Learned estimates of DFT results for materials that may not exist (not calculations)

[ML-r2SCAN] zirconia with a crystalline Mo3TiN4 overlayer (remark: a learned potential made the glass; this method failed a lab check): EWF = 3.8 eV
[ML-r2SCAN] V3Pd on amorphous SiO2 (remark: a learned potential made the glass; this method failed a lab check): EWF = 4.2 eV
[ML-r2SCAN] zirconia with a W3La overlayer (remark: a learned potential made the glass; this method failed a lab check): EWF = 3.6 eV
[ML-r2SCAN] zirconia with a crystalline W3HfC4 overlayer, with 2 interfacial O atoms per nm² (remark: a learned potential made the glass; this method failed a lab check): EWF = 4.6 eV
[ML-r2SCAN] silica with a cobalt overlayer (remark: a learned potential made the glass; this method failed a lab check): EWF = 4.2 eV
[ML-r2SCAN] alumina with a Mo3Ru overlayer, with 4.5 interfacial O atoms per nm² (remark: a learned potential made the glass; this method failed a lab check): EWF = 4.6 eV
[ML-r2SCAN] hafnium oxide with a largely disordered MgRu overlayer, with 4.5 interfacial O atoms per nm² (remark: a learned potential made the glass; this method failed a lab check): EWF = 3.9 eV
[ML-r2SCAN] OsRe on amorphous ZrO2 with 2 O/nm² between them (remark: a learned potential made the glass; this method failed a lab check): EWF = 4.5 eV
[ML-r2SCAN] alumina with a V3Os overlayer (remark: a learned potential made the glass; this method failed a lab check): EWF = 4.0 eV
[ML-r2SCAN] silica with a Zr3Cr overlayer (remark: a learned potential made the glass; this method failed a lab check): EWF = 3.6 eV
[ML-r2SCAN] zirconia with a crystalline NbYN2 overlayer, with 7 interfacial O atoms per nm² (remark: a learned potential made the glass; this method failed a lab check): EWF = 4.3 eV
[ML-r2SCAN] alumina with a largely disordered Os3La overlayer (remark: a learned potential made the glass; this method failed a lab check): EWF = 3.5 eV
[ML-r2SCAN] crystalline PdC on amorphous ZrO2 (remark: a learned potential made the glass; this method failed a lab check): EWF = 4.3 eV
[ML-r2SCAN] hafnium oxide with a crystalline VW overlayer (remark: a learned potential made the glass; this method failed a lab check): EWF = 3.9 eV
[ML-r2SCAN] silica with an Ir3Sn overlayer (remark: a learned potential made the glass; this method failed a lab check): EWF = 4.6 eV
[ML-r2SCAN] hafnium oxide with a La3Ga overlayer (remark: a learned potential made the glass; this method failed a lab check): EWF = 3.3 eV
[ML-r2SCAN] crystalline Ta3Ni on amorphous HfO2 with 2 O/nm² between them (remark: a learned potential made the glass; this method failed a lab check): EWF = 3.9 eV
[ML-r2SCAN] Ir3Sb on amorphous HfO2 (remark: a learned potential made the glass; this method failed a lab check): EWF = 4.8 eV
[ML-r2SCAN] Ti3Sb on amorphous HfO2 (remark: a learned potential made the glass; this method failed a lab check): EWF = 3.5 eV
[ML-r2SCAN] hafnium oxide with a crystalline MoZrN2 overlayer (remark: a learned potential made the glass; this method failed a lab check): EWF = 3.6 eV
[ML-r2SCAN] zirconia with a crystalline V3Pt overlayer, with 4.5 interfacial O atoms per nm² (remark: a learned potential made the glass; this method failed a lab check): EWF = 4.0 eV
[ML-r2SCAN] alumina with a crystalline ReW overlayer (remark: a learned potential made the glass; this method failed a lab check): EWF = 4.6 eV
[ML-r2SCAN] crystalline MoVN2 on amorphous HfO2 (remark: a learned potential made the glass; this method failed a lab check): EWF = 4.0 eV
[ML-r2SCAN] alumina with a crystalline V3Pt overlayer (remark: a learned potential made the glass; this method failed a lab check): EWF = 4.2 eV
[ML-r2SCAN] Pt3Ni on amorphous SiO2 (remark: a learned potential made the glass; this method failed a lab check): EWF = 5.0 eV
[ML-r2SCAN] hafnium oxide with a crystalline Ti3AlC4 overlayer, with 2 interfacial O atoms per nm² (remark: a learned potential made the glass; this method failed a lab check): EWF = 3.5 eV
[ML-r2SCAN] zirconia with a crystalline MoAlN2 overlayer (remark: a learned potential made the glass; this method failed a lab check): EWF = 3.7 eV
[ML-r2SCAN] silica with a CdMg overlayer (remark: a learned potential made the glass; this method failed a lab check): EWF = 3.5 eV
[ML-r2SCAN] largely disordered Cd3Pt on amorphous HfO2 (remark: a learned potential made the glass; this method failed a lab check): EWF = 4.1 eV
[ML-r2SCAN] hafnium oxide with a crystalline IrW overlayer (remark: a learned potential made the glass; this method failed a lab check): EWF = 4.4 eV
[ML-r2SCAN] hafnium oxide with a largely disordered Hf3Pd overlayer (remark: a learned potential made the glass; this method failed a lab check): EWF = 3.5 eV
[ML-r2SCAN] silica with a crystalline Zr3ScN4 overlayer (remark: a learned potential made the glass; this method failed a lab check): EWF = 3.1 eV